Output of a DFT surrogate for materials that may not exist (not simulated directly).

Formula & Space group & System & Theory & Remark & Result \\
\hline
Fe4Mo3O14 & #229 & - & ML-DFT (r2SCAN) & - & estimated band-gap energy 0.0 eV \\
V (110) on SrO (001) & - & - & ML-r²SCAN+rVV10 with HSE06 band edges & - & n-type barrier height 0.7 eV \\
Zr2In3Al & Cmmm & (131) surface & ML-DFT (r2SCAN) & - & WF 4.2 eV \\
Re3Sb gate electrode on ZrO2 & - & - & ML-DFT (r2SCAN) & a learned potential made the glass; this method failed a lab check & effective work function 4.5 eV \\
CuV2Se6 & #2 & Cu vacancy diffusion, ion charge: 2, path: the easiest & ML-r²SCAN on a learned potential's paths & - & migration barrier Em 0.9 eV \\
CdZr3Se3S4(0001) surface & #148 & - & ML-r²SCAN+rVV10 & - & VBM depth below vacuum 6.5 eV \\
La3NiSe4 & #122 & - & ML-optB86b-vdW & - & E_f -1.8 eV atom⁻¹ \\
In15IrSe16S8 & #122 & - & ML-hybrid DFT (HSE06) & - & estimated band-gap energy 1.5 eV \\
YNi5 on GaN(000-1) & - & - & ML-r²SCAN with HSE06 band edges & this method failed a lab check & n-type barrier height 0.9 eV \\
Zr2RhBe2 & #127 & - & ML-DFT (r2SCAN) & - & free-carrier plasma frequency 3.7 eV \\
tin selenide(100) surface & #225 & - & ML-DFT (r2SCAN) & - & γ_surf 0.2 J/m2 \\
zinc-blende BN (110)/rhombohedral MgTiO3 (01-12) & - & - & ML-r²SCAN+rVV10 with HSE06 band edges & - & ΔEv (BN relative to MgTiO3) 1.8 eV \\
Mg3Hg3P4 & Pm & - & ML-DFT (r2SCAN) & - & shear modulus μ 22 GPa \\
bcc tantalum & - & dilute Pd impurity & ML-DFT (r2SCAN) & - & heat of solution ΔH_sol from the pure element -0.7 eV \\
SnO monolayer/TaS2 & - & - & ML-r²SCAN+rVV10 & - & unrelaxed work of adhesion 0.3 J/m2 \\
Ba6Pt2As & C2/m & - & ML-hybrid DFT (HSE06) & - & estimated band-gap energy 0.0 eV \\
amorphous Y24.5Hf17O33.9N24.6 & - & - & ML-DFT (r2SCAN) & a learned potential made the glass & static dielectric constant ε0 22 \\
TiV3(001) surface & #139 & - & an ML model of the study of adsorption in HSE06+D4 (starting from r²SCAN's structures) & - & energy of adsorption of hydrogen from D4-corrected HSE06 -1.1 eV \\
ordered Cs2Ga0.5Al0.5Sb2 & #62 & - & ML-r²SCAN+rVV10 & - & electron band mass 1.2 m_0 \\
BeCu on Ge(111) & - & - & ML-r²SCAN with HSE06 band edges & this method failed a lab check & n-type barrier height 0.6 eV \\
ordered LaCu2Sb1.5P1.5 & #12 & - & ML-DFT (r2SCAN) & - & free-carrier plasma frequency 3.3 eV \\
BiOBr monolayer/NiTe2 & - & - & ML-r²SCAN+rVV10 & - & unrelaxed work of adhesion 0.2 J/m2 \\
Hf7SiN8 & #225 & - & ML-DFT-PBEsol & - & bulk modulus K 272 GPa \\
PbSnO3/Ba0.5Sr0.5TiO3 interface, strained to SrSn0.5Ti0.5O3 (001) & - & - & an ML model of a dielectric-dependent hybrid + SOC & this method failed a lab check & ΔEv (PbSnO3 relative to Ba0.5Sr0.5TiO3) 0.2 eV \\
MoCdSeO6 in bilayer form & - & - & ML-r²SCAN+rVV10 & this method failed a lab check & separation work 0.51 J/m2 \\
Ca2Sc2O5 & #2 & - & ML-DFT (r2SCAN) & - & static dielectric constant 16 \\
Au2SnSe3 & Cc & - & ML-r²SCAN+rVV10 & - & direction-averaged phonon thermal conductivity of the isotopically pure crystal at 300 K from the Boltzmann transport equation with r2SCAN 0.9 W/(m K) \\
I41md NbP(101) on P4/nmm LaCuOSe(100) & - & - & ML-r²SCAN+rVV10 with HSE06 band edges & this method failed a lab check & n-type barrier height 1.5 eV \\
R-3c InBO3(10-14) on P42/mnm GeO2(110) & - & - & ML-r²SCAN+rVV10 & this method failed a lab check & interface separation energy 1.1 J/m2 \\
BiMo gate electrode on ZrO2 & - & - & ML-DFT (r2SCAN) & a learned potential made the glass & unrelaxed W_sep 0.2 J/m2 \\
Sr8YbNb15O48 & #1 & - & ML-DFT (r2SCAN) & - & bulk modulus K 118 GPa \\
Sm2Zr3Nb3N5 & #221 & - & ML-DFT (r2SCAN) & 4f levels left out & estimated band-gap energy 0.0 eV \\